HgxCd1−xSe (x = 0.3125)/ZnTe heterojunction on GaSb(110) / ML-HSE06 + SOC (remark: this method failed a lab check) / valence band step from the second layer to the first layer -0.5 eV
As3N5Ti5Y2 (#229) / ML-DFT-r2SCAN / estimated band gap E_g 0.0 eV